Surrogate-model predictions

{"formula": "film of YScO3 (001) on perovskite CaSnO3 (001)", "xc": "estimated r2SCAN+rVV10", "work of separation [J/m²]": 3.52}
{"formula": "film of Co2FeAl (111) on InS (010)", "xc": "estimated r2SCAN+rVV10", "remark": "this method failed a lab check: work of separation", "work of separation [J/m²]": 2.7}
{"formula": "film of CuAu3 (110) on KMgF3 (110)", "xc": "estimated r2SCAN+rVV10", "remark": "this method failed a lab check: work of separation", "work of separation [J/m²]": 0.78}
{"formula": "film of ZrC (100) on MgCu2 (100)", "xc": "estimated r2SCAN+rVV10", "work of separation [J/m²]": 2.36}